Estimates, from a fitted model

# ML-estimated energy gap [eV]; ML-estimated dielectric constant
MnCdSe$_{2}$ [F$\bar{4}$3m, no. 216] 2.46 9
CuSiH$_{3}$CCl$_{3}$O 3.95 3.9
TmMn$_{3}$H$_{6}$O$_{9}$ 2.18 12
LaSBr 3.67 14
Ba0.98Sn0.02Nd2ZnS5 2.53 20
KP$_{3}$S$_{5}$ 2.70 9
Ca$_{0.75}$Ba$_{0.25}$Mg$_{2}$N$_{2}$ 2.95 17
Na2Mg2B4C8O21 5.09 5.3
Cs2NdIn5S10 2.55 12
Na$_{0.99}$K$_{0.01}$F 10.95 5.0
Mg3ZnSe3S 3.69 7.4
RbAg5Te3 [P42/mnm] 0.62 16
Sb$_{1.92}$Te$_{3}$P$_{0.08}$ 0.34 210
Rb$_{2}$YLiBr$_{6}$ 5.61 8
PdSe$_{3}$Si 1.58 10
Cs$_{0.4}$Rb$_{1.6}$NaVCl$_{6}$ 2.52 6.1
GaP$_{0.55}$Sb$_{0.45}$ 1.47 14
Sn$_{0.26}$Pb$_{0.74}$Se 0.07 280
Cs$_{3.76}$Tl$_{0.24}$PbBr$_{6}$ 3.71 9
Cd$_{0.93}$Ni$_{0.07}$Te 1.37 12
Hg$_{2}$SiO$_{4}$ 3.30 9
Rb3Pr3As4S16 2.35 11
FeCl$_{1.98}$F$_{0.02}$ 3.81 5.7
Ag$_{2}$BeGeTe$_{4}$ 0.95 12